Formula	Space group	System	Theory	Remark	Energy of formation for net charge +1 with the electron chemical potential at the VBM [eV]
tetragonal CdMg2Se4Zn	I-42m, #121	Al on the Mg site, in the growth that favours it most	ML-r2SCAN+rVV10 with HSE06 band edges	further charges may be stable	-1.80